Surrogate-model predictions

[estimated r²SCAN+rVV10] P-6m2 NbN(10-10) on P21/c HfO2(11-1) (remark: this method failed a lab check: work of separation): ideal work of separation (W_sep) = 1.3 J/m2
[estimated r²SCAN+rVV10] film of hexagonal Mg(10-10) on cubic Laves phase ScNi2(110): ideal work of separation (W_sep) = 2.69 J/m2
[estimated r²SCAN+rVV10] film of cubic Laves phase NdPt2(110) on orthorhombic GdAlO3(001) (remark: this method failed a lab check: work of separation): ideal work of separation (W_sep) = 2.15 J/m2
[estimated r²SCAN+rVV10] film of bct In(001) on α-Ta(110): ideal work of separation (W_sep) = 2.64 J/m2